Machine-learning estimates, not calculations

When La at the Hf position next to Ag at the Hf position in monoclinic HfO₂ is calculated with ML-predicted HSE06, the binding energy (positive if they attract) (Ag_Hf(-3) + La_Hf(-1) → Ag_Hf–La_Hf(-4)) is -0.28 eV. When interstitial K next to a vacancy on the O sublattice in β-Ga₂O₃ is calculated with ML-predicted HSE06, the binding energy (positive if they attract) (between neutral defects) is 0.22 eV. When Hf at the Ga position next to Cd at the Ga position in wurtzite GaN is calculated with estimated HSE06, the binding energy (positive if they attract) (Cd_Ga(0) + Hf_Ga(+1) → Cd_Ga–Hf_Ga(+1)) is 0.17 eV. When an O substitutional next to a Ga substitutional in diamond-cubic Ge (Fd3̄m) is calculated with ML-predicted HSE06, the binding energy (positive if they attract) (Ga_Ge(-1) + O_Ge(+1) → Ga_Ge–O_Ge(0)) is 0.97 eV. We ran ML-HSE06 on interstitial Na next to Sn at the Al position in w-AlN and found that its binding energy (positive if they attract) (between neutral defects) is 2.29 eV. We ran ML-predicted HSE06 on Sc at the C position next to B at the Si position in 4H-SiC (P6₃mc) and found that its binding energy (positive if they attract) (Fermi level at mid-gap) is 1.85 eV. When As on Si's site next to F on Si's site in diamond cubic Si (Fd-3m) is calculated with ML-estimated HSE06, the binding energy (positive if they attract) (Fermi level at the valence band's top) is 0.2 eV. We ran ML-HSE06 on interstitial F next to Sr at the Ga position in InGaZnO₄ (indium gallium zinc oxide) (P2/m) (modeled as an ordered alloy) and found that its binding energy (positive if they attract) (Sr_Ga(0) + F_i(0) → Sr_Ga–F_i(0)) is 1.19 eV. We ran ML-HSE06 on interstitial Cr next to interstitial Cu in alpha-Al2O3 (R-3c) and found that its binding energy (positive if they attract) (Cr_i(+1) + Cu_i(+1) → Cr_i–Cu_i(+2)) is 0.09 eV. When Ag on Ga's site next to Se on As's site in zinc-blende GaAs (F-43m) is calculated with estimated HSE06, the binding energy (positive if they attract) (Fermi level at the valence band's top) is 0.45 eV. We ran ML-HSE06 on C at the O position next to Br at the O position in α-quartz SiO₂ (P3₂21) and found that its binding energy (positive if they attract) (Br_O(+1) + C_O(-1) → Br_O–C_O(0)) is 2.69 eV.